Approximate values: calculated results with some random noise added.

Density functional theory with approximate r²SCAN+rVV10 with HSE06 band edges puts the electron barrier for Pt(001) on Al-ended LiAlO2(101) (γ-LiAlO2 structure) at 4.4 eV.
In the approximate PBE0 description of the Ta–Ba complex (Ta(Hf)–Ba(Hf)) in monoclinic hafnium oxide, the transition level above valence band (-2/-3) is 5.75 eV.
We report the approximate r²SCAN+rVV10 work of separation for I41md NbAs(001) on P-3m1 Ag2BaS2(10-11) (remark: this method failed a lab check: work of separation) as 2.28 J/m².
For N in place of Ge or Si at the interface of Ge on Si0.25Ge0.75(001) (1.59×10¹⁴ per cm²) (remark: another sort of site lies lower; the alloy is an ordered stand-in), the energy relative to the main interface site (in place of Si, in the interior of Si0.25Ge0.75) expected from approximate DFT (r2SCAN) is about 0.1 eV.
Turning to Pd diffusing interstitially in β-gallium oxide (q = 0), the approximate DFT (r2SCAN) upper bound on the migration barrier (in all three dimensions) amounts to about 2.2 eV.
Note on the tin dioxide (110) (P4_2/mnm)/germanium monosulfide (100) (Pnma) heterojunction: conduction offset (film less substrate) with approximate r²SCAN+rVV10 with HSE06 band edges is -2.2 eV.
What does approximate HSE06 with spin–orbit coupling give for the shift of the electron barrier of substitutional As on Ge site 3 of plane 4, with 2 Ge and 2 Si nearest neighbors, in sample 22 of an amorphous Ti0.50(Si,Ge)0.50 contact to Si0.5Ge0.5? about -0.73 eV.
For Mg on Zn's site next to Sn on Ga's site in InGaZnO4 (P2/m, an ordered alloy), the approximate hybrid DFT (HSE06) binding energy (positive if they attract) (between neutral defects) is 0.2 eV.
